Na in the Ta matrix (T = 600 K)
functional: ML-r²SCAN
ΔG_seg at grain boundaries: -1.02 eV

LaMgAgGe2 (space group R3)
functional: ML-r²SCAN
B_0: 72 GPa

SrAl2Te4 (space group P4/nbm), antisite Te on the Al sublattice (Te_Al)
functional: ML-HSE
remark: further charges may be stable
E(0/-1) - E_VBM: 1.40 eV

AlN (aluminum nitride) (space group P6_3mc), N self-interstitial (N_i)
functional: ML-r²SCAN with HSE06 band edges
remark: further charges may be stable
E(0/-1) - E_VBM: 2.92 eV

amorphous Al77Si23 oxynitride with 25% N
functional: ML-r²SCAN+rVV10
remark: a learned potential made the glass
volumetric mass density: 3.04 g/cm^3

ilmenite-type CaSnO3(01-12)/fergusonite GdNbO4(110) junction
functional: ML-r²SCAN+rVV10
remark: this method failed a lab check
ideal work of separation: 1.64 J m-2

a-Zr–Y–Ti–O (20.4 at.% Zr, 10.9 at.% Y, 3.9 at.% Ti and 64.9 at.% O)
functional: ML-r²SCAN+rVV10
remark: a learned potential made the glass
formation energy E_f: -3.71 eV atom⁻¹

a-Hf–Sr–Y–O–N (24.7 at.% Hf, 10.7 at.% Sr, 2.7 at.% Y, 57.6 at.% O and 4.3 at.% N)
functional: ML-r²SCAN+rVV10
remark: a learned potential made the glass
Young's modulus (Y): 107 GPa

Al0.5625Ga0.4375As0.375Sb0.625–MgSe heterointerface on a (001) Zn0.125Cd0.875Te substrate
functional: ML-HSE06 with spin–orbit coupling
remark: this method failed a lab check
conduction-band edge of MgSe above that of Al0.5625Ga0.4375As0.375Sb0.625: 0.19 eV

Al (space group P63/mmc), dilute Cu solute
functional: ML-r²SCAN
solution energy relative to the elemental solute: -0.01 eV

CuZn2RhSe4(101) (space group I-42m)
functional: ML-r²SCAN+rVV10
specific surface energy: 0.65 J m-2

amorphous Ti83Zr17 oxynitride with 50% N
functional: ML-r²SCAN+rVV10
remark: a learned potential made the glass
volumetric mass density: 4.48 g/cm^3